# Neural-network predictions for materials that may not exist

With ML-r²SCAN, we obtain for the (110) surface of Ca3PbS4 (Pmmm) an ionization potential of 4.66 eV.